Machine-learning estimates, not calculations

Compound, Space group, System, Functional, Remark, Result
rutile TiO2, -, Ni on Ti's site next to interstitial Ti, ML-HSE06, shallow levels aren't counted, location of ε(0/-1) above the valence band edge 3.3 eV
InGaZnO4, P2/m, "substitutional Ba on the In sublattice paired with Ti replacing a Ga atom, an ordered alloy", estimated HSE06, shallow levels aren't counted, position of the +1/0 level above the VBM 0.49 eV